Estimates for ideal, clean interfaces

Task: estimate the ML-estimated r2SCAN+rVV10 result for the orthorhombic FeAl3Si2(001)/3C-Ag(100) interface.
Answer: work of separation 2.3 J/m²

Q: What does ML-estimated r2SCAN+rVV10 give for the pyrochlore-type La2Zr2O7(110)/tetragonal CdZnTe2(100) [zincblende (110)] interface?
A: The work of separation is 0.5 J/m².

Q: What does ML-estimated r2SCAN+rVV10 give for the tetragonal BaNb4O6(001)/B1 NdS(100) interface?
A: The work of separation is 2.1 J/m².

Task: estimate the ML-estimated r2SCAN+rVV10 result for Fm-3m ScB12(110) on P21 HfZrO4(001) [ferroelectric hafnia (100)] (remark: this method failed a lab check: work of separation).
Answer: work of separation 2.5 J/m²

Q: What does ML-estimated r2SCAN+rVV10 give for the TiAl3-type NbGa3(112)/monoclinic Sr2B2O5(001) interface (remark: this method failed a lab check: work of separation)?
A: The work of separation is 0.9 J/m².

Task: estimate the ML-estimated r2SCAN+rVV10 result for the monoclinic TaSe3(001)/hexagonal Nb3Se4(10-10) interface.
Answer: work of separation 1.4 J/m²

Q: What does ML-estimated r2SCAN+rVV10 give for I41/a SrMoO4(112) on Fm-3m MgS(100)?
A: The work of separation is 0.7 J/m².

Task: estimate the ML-estimated r2SCAN+rVV10 result for Fm-3m Ni(111) on P63mc ZnO(10-10) (remark: this method failed a lab check: work of separation).
Answer: work of separation 1.8 J/m²

Q: What does ML-estimated r2SCAN+rVV10 give for the monoclinic MoO2(010)/monoclinic Nb2O5(100) interface (remark: this method failed a lab check: work of separation)?
A: The work of separation is 1.2 J/m².

Task: estimate the ML-estimated r2SCAN+rVV10 result for Pm-3m FeNi3(110) on P42/mnm IrO2(100).
Answer: work of separation 3.4 J/m²

Q: What does ML-estimated r2SCAN+rVV10 give for the cubic CuCl(111)A/hexagonal BaAgP(0001) interface?
A: The work of separation is 0.6 J/m².

Q: What does ML-estimated r2SCAN+rVV10 give for Hf(0001)/MgGa2O4(001) (remark: this method failed a lab check: a work of adhesion's change between two substrates)?
A: The work of separation is 2.3 J/m².

Q: What does ML-estimated r2SCAN+rVV10 give for the hexagonal close-packed Os(10-10)/hexagonal La10Si8O3(10-10) interface?
A: The work of separation is 3.9 J/m².

Task: estimate the ML-estimated r2SCAN+rVV10 result for the tetragonal CuAu(110)/hexagonal Nb5N6(10-12) interface.
Answer: work of separation 2.1 J/m²

Task: estimate the ML-estimated r2SCAN+rVV10 result for the face-centered cubic Au(110)/face-centered cubic Ac(111) interface.
Answer: work of separation 3.2 J/m²

Task: estimate the ML-estimated r2SCAN+rVV10 result for the tetragonal Bi2O2Se(101)/tetragonal Dy2O2Te(101) interface.
Answer: work of separation 1.5 J/m²

Q: What does ML-estimated r2SCAN+rVV10 give for the monoclinic ZrS3(001)/rhombohedral Sr2NI(0001) interface?
A: The work of separation is 0.1 J/m².

Task: estimate the ML-estimated r2SCAN+rVV10 result for R-3m KLaO2(0001) on Immm Sr2PdO3(001).
Answer: work of separation 0.3 J/m²

Task: estimate the ML-estimated r2SCAN+rVV10 result for the body-centered cubic Ta(110)/tetragonal TiAl3(112) interface.
Answer: work of separation 3.9 J/m²

Task: estimate the ML-estimated r2SCAN+rVV10 result for AgMg(110)/tetragonal zirconia-structured ZrO2(001) (remark: this method failed a lab check: a work of adhesion's change between two substrates).
Answer: work of separation 1.1 J/m²

Task: estimate the ML-estimated r2SCAN+rVV10 result for the hexagonal NiSb(10-10)/cubic Mo3Si(100) interface.
Answer: work of separation 2.9 J/m²

Q: What does ML-estimated r2SCAN+rVV10 give for the L12 TmIn3(100)/SiC(100) [F-43m] interface (remark: this method failed a lab check: work of separation)?
A: The work of separation is 3.7 J/m².

Task: estimate the ML-estimated r2SCAN+rVV10 result for the orthorhombic Cr3C2(100)/B1 NdS(100) interface.
Answer: work of separation 2.4 J/m²

Q: What does ML-estimated r2SCAN+rVV10 give for the orthorhombic Nb2B3(010)/orthorhombic WP2(021) interface?
A: The work of separation is 3.9 J/m².